Output of a DFT surrogate for known or invented materials (not first-principles results):

With ML-r2SCAN+rVV10, against HSE06's band edges, we obtain for Pb at the Te position in ordered Mg0.25Cd0.75Te in P-43m an ionization energy of the deepest defect level, measured from the nearer band edge of 0.92 eV.

Calculations on Ga2SiSb3Pd15 in C2/m with ML-r2SCAN yield a vibrational free energy at 50 K of 24.7 meV per atom.

With ML-r2SCAN, we obtain for TiAg7P14Pd56S in C2/m a N(E_F) of 0.353 per eV per atom.

With ML-r2SCAN+rVV10, we obtain for CsCuCl3 in C2/c an energy offset of the next same-spin conduction band of 0.00 eV.

Calculations on C10H12ClNO3S in P-1 with ML-r2SCAN+rVV10 yield a cohesive energy (E_coh) of 4.67 eV per atom.

With ML-r2SCAN, we obtain for Pt2Cd3SeCl6F12 in P-3m1 (for T = 300 K) a heat-capacity-weighted anharmonic linewidth (% of frequency) of 5.22.

Calculations on the O self-interstitial in Ga2SrO4 in Fd-3m (under the most favorable growth conditions for the defect) with ML-r2SCAN with HSE06 band edges (remark: further charges may be stable) yield a formation energy at the VBM for charge state +1 of 0.92 eV.

Calculations on Rh4ErB4 in P4_2/nmc with ML-r2SCAN yield a solar absorptance of an opaque sample of 43.7 %.

With ML-r2SCAN, we obtain for GaMgTi3N2 in R3m a density of states at the Fermi energy of 0.421 per eV per atom.

With ML-r2SCAN, we obtain for Li7TaO6 in P-1 an averaged LO-phonon energy E_LO of 80.1 meV.

Calculations on Ag3AuSc2 in P4mm with ML-r2SCAN yield an ω_p,max of 4.27 eV.

Calculations on SiMnRh2 in P1 with ML-r2SCAN yield an optical dielectric constant (imaginary part, 633 nm) of 23.1.

With ML-r2SCAN+rVV10, we obtain for HgLa4TeGe2 in Imma an interband part of Im ε(ω) at a photon energy of 0.5 eV of 31.2.

Calculations on KSbP2O8 in C2/c with ML-r2SCAN yield a vibrational free energy at 1000 K of -170 meV per atom.

With ML-r2SCAN+rVV10 shifted to the HSE06 gap, we obtain for Rb2PbI2F4 in I4/mmm a RI at 589 nm of 1.96.

With ML-r2SCAN, we obtain for BiSn2Ir2Te in P4/nmm a cohesive energy (E_coh) of 4.45 eV per atom.